These calculated values have been blurred a little, so none is exact

Compound  System  Method  Transition level for -1/-2 relative to the VBM [eV]
monoclinic HfO2  first-neighbour pair formed by a vacancy on the O sublattice and Sn at a site normally held by Hf  approximate HSE06  5.13